Machine-learning estimates for possibly hypothetical materials:

Calculations on B17H19IP2O (space group P-1) with ML-r2SCAN+rVV10 yield an electron effective mass m* of 6 m_e.

With ML-r2SCAN+rVV10, we obtain for C7H5BrN2S (space group P-1) an electron effective mass m* of 5 m_e.

Calculations on KCoSe2 (space group No. 160) with ML-r²SCAN yield an electron effective mass m* of 0.6 m_e.

Calculations on ZnBi8Te12Se2 (space group No. 160) with ML-r2SCAN+rVV10 yield an electron effective mass m* of 0.3 m_e.

With ML-r2SCAN+U, we obtain for TlIn2PdF8 (space group No. 12) an electron effective mass m* of 3 m_e.

Calculations on RbMgCrBr6 (space group No. 149) with ML-r2SCAN+U+rVV10 yield an electron effective mass m* of 14 m_e.

Calculations on C32H34Rb2N4O4 (space group No. 2) with ML-r2SCAN+rVV10 yield an electron effective mass m* of 7 m_e.

With ML-r²SCAN, we obtain for BaMoON2 (space group C2221) an electron effective mass m* of 0.9 m_e.

Calculations on BaErCuS3 (space group Cmcm) with ML-r²SCAN yield an electron effective mass m* of 0.6 m_e.

With ML-r2SCAN+U, we obtain for BaPbCr2O5 (space group No. 129) an electron effective mass m* of 1.1 m_e.

Calculations on ThTeSe (space group No. 62) with ML-r2SCAN+rVV10 yield an electron effective mass m* of 0.5 m_e.

Calculations on Ta2WO8 (space group Cc) with ML-r²SCAN yield an electron effective mass m* of 1.1 m_e.

Calculations on Cs3Cu2AgSe4S2 (space group No. 14) with ML-r2SCAN+rVV10, without spin-orbit coupling, over all directions yield an electron effective mass m* of 0.9 m_e.

Calculations on SrZr3O4F6 (space group No. 225) with ML-r²SCAN yield an electron effective mass m* of 3 m_e.

With ML-r2SCAN+rVV10, we obtain for K2YPuTe4 (space group No. 10) an electron effective mass m* of 13 m_e.

Calculations on Ce2N2Se (space group P-1) with ML-r²SCAN yield an electron effective mass m* of 20 m_e.

With ML-r²SCAN, we obtain for Zr15GeO32 (space group P1) an electron effective mass m* of 4 m_e.

Calculations on LiCu3Ti2O6 (space group No. 193) with ML-r2SCAN+U yield an electron effective mass m* of 1.9 m_e.

With ML-r2SCAN+rVV10, we obtain for ZnBe2SeS2 (space group Cmc21) an electron effective mass m* of 0.5 m_e.

Calculations on Ba3Cu3Lu3InO12 (space group No. 23) with ML-r²SCAN yield an electron effective mass m* of 4 m_e.

With ML-r2SCAN+U, we obtain for Ba6Sr4Fe5As5O30 (space group R3m) an electron effective mass m* of 6 m_e.

With ML-r2SCAN+rVV10, we obtain for C8Cl12O2 (space group P21) an electron effective mass m* of 4 m_e.

Calculations on Ba3SrTc2N6 (space group P-3m1) with ML-r²SCAN yield an electron effective mass m* of 1.7 m_e.

With ML-r²SCAN, we obtain for Tl2TeO4 (space group P42/mbc) an electron effective mass m* of 0.6 m_e.